Surrogate-model predictions

P4/mmm FePd(001) on I-4 Zr3Te(110) | surrogate r²SCAN+rVV10 | work of interfacial separation 4.47 J/m²
Au₂O₃(110) with a Pt₅Se₄(001) overlayer | surrogate r²SCAN+rVV10 (remark: this method failed a lab check: work of separation) | work of interfacial separation 1.39 J/m²
Si(110) with a Nb₃Te(100) overlayer | surrogate r²SCAN+rVV10 (remark: this method failed a lab check: work of separation) | work of interfacial separation 3.23 J/m²
Ag₃PO₄(110) with a NbO(110) overlayer | surrogate r²SCAN+rVV10 (remark: this method failed a lab check: work of separation) | work of interfacial separation 2.32 J/m²
BaHI(001) with a Ba₂HfS₄(001) overlayer | surrogate r²SCAN+rVV10 | work of interfacial separation 0.39 J/m²
BiCuS₂(001) with a Ni(100) overlayer | surrogate r²SCAN+rVV10 (remark: this method failed a lab check: work of separation) | work of interfacial separation 2.48 J/m²
Gd₃BiO₃(100) with a Pd(110) overlayer | surrogate r²SCAN+rVV10 (remark: this method failed a lab check: work of separation) | work of interfacial separation 2.88 J/m²
ZrOS(100) with a Sr₂Nb₂O₇(010) overlayer | surrogate r²SCAN+rVV10 | work of interfacial separation 1.66 J/m²
Mo₅Si₃(110) with a Ni₃Ge(100) overlayer | surrogate r²SCAN+rVV10 | work of interfacial separation 5.25 J/m²
Pm-3m YAg(110) on Fm-3m Li2Se(110) | surrogate r²SCAN+rVV10 (remark: this method failed a lab check: work of separation) | work of interfacial separation 0.86 J/m²
Sr₄P₂O(001) with a δ-NbN(100) overlayer | surrogate r²SCAN+rVV10 (remark: this method failed a lab check: work of separation) | work of interfacial separation 0.88 J/m²
CdO(100) with a HfGe₂(010) overlayer | surrogate r²SCAN+rVV10 (remark: this method failed a lab check: work of separation) | work of interfacial separation 2.56 J/m²